According to ML-r²SCAN+rVV10, K₂MnAgH₆ [Fm-3m] has a ΔE_f of -0.12 eV atom⁻¹.
At the ML-RPBE level, Pd₇P₃ (10-10) [P6₃mc] shows a RPBE adsorption energy of H of -0.16 eV.